Estimates, from a fitted model

Columns: ML-estimated lattice constant a [ångströms]; ML-estimated highest zone-centre phonon frequency [wavenumbers]; ML-estimated temperature of fusion [K]; ML-estimated thermal conductivity [W/(m K)]
cubic antiperovskite Ni₃InC | 3.821 630 1388 16.2
CrCoAg (Fm3̄m, cubic) | 3.604 266 1315 19.9
YCo2.78Ni2.22 (P6/mmm) | 4.870 296 1533 25.2
TmAl₆Fe₆ (P6/mmm, hexagonal) | 7.08 419 1612 10.5
VHo₃Sb₅ (P6₃/mcm, hexagonal) | 8.76 223 1640 7.3
CoCsSe₂ (I4/mcm, tetragonal) | 6.67 302 1097 1.49
Sr₀.₈₈Ho₀.₀₇₈₄Nd₀.₀₀₁₆TiO₃ (Pm3̄m, cubic) | 3.994 630 2235 6.2
BaMn1.58Fe0.42As2 (I4/mmm) | 4.158 253 1637 2.03